Machine-learning estimates, not calculations

ML-predicted HSE06 hybrid DFT run on monoclinic zirconium(IV) oxide in No. 14, pair made of a phosphorus substitutional on oxygen and a cobalt interstitial (P_O–Co_i) finished: binding energy Eb (> 0 is attractive) for Fermi level at the host's own trapped hole's level = -4.11 eV
ML-predicted HSE06 hybrid DFT run on o-hafnium(IV) oxide in No. 29, pair made of a molybdenum substitutional on hafnium and a vanadium interstitial finished: binding energy Eb (> 0 is attractive) for neutral pair from neutral constituents = 0.86 eV
estimated HSE06 hybrid DFT run on c-elemental silicon, pair made of substitutional fluorine and substitutional titanium (F_Si–Ti_Si) finished: binding energy Eb (> 0 is attractive) for (F_Si–Ti_Si)• formed from F_Si• + Ti_Si× = 1.33 eV
surrogate HSE06 hybrid DFT run on theta-aluminum(III) oxide in No. 12, pair made of a selenium substitutional on oxygen and a vanadium interstitial finished: binding energy Eb (> 0 is attractive) for neutral pair from neutral constituents = 0.44 eV
ML-predicted HSE06 hybrid DFT run on c-diindium trioxide, pair made of a sulfur substitutional on oxygen and a hydrogen interstitial (S_O–H_i) finished: binding energy Eb (> 0 is attractive) for (S_O–H_i)••• formed from S_O•• + H_i• = -0.45 eV
estimated HSE06 hybrid DFT run on β-gallium sesquioxide in No. 12, pair made of a zirconium substitutional on gallium and a fluorine interstitial (Zr_Ga–F_i) finished: binding energy Eb (> 0 is attractive) for Fermi level at the conduction band minimum = 1.01 eV
ML-HSE06 hybrid DFT run on wurtzite aluminium nitride, pair made of a beryllium substitutional on aluminum and a nitrogen self-interstitial (Be_Al–N_i) finished: binding energy Eb (> 0 is attractive) for (Be_Al–N_i)× formed from Be_Al′ + N_i• = 1.68 eV
surrogate HSE06 hybrid DFT run on hexagonal boron nitride, pair made of a chlorine substitutional on nitrogen and an antimony substitutional on boron (Cl_N–Sb_B) finished: binding energy Eb (> 0 is attractive) for (Cl_N–Sb_B)× formed from Cl_N× + Sb_B× = 3.17 eV
estimated HSE06 hybrid DFT run on hafnium zirconate (HfZrO4) in No. 7, pair made of a rhenium substitutional on hafnium and a zirconium monovacancy (Re_Hf–V_Zr), ordered alloy finished: binding energy Eb (> 0 is attractive) for (Re_Hf–V_Zr)′′′′ formed from Re_Hf× + V_Zr′′′′ = 0.28 eV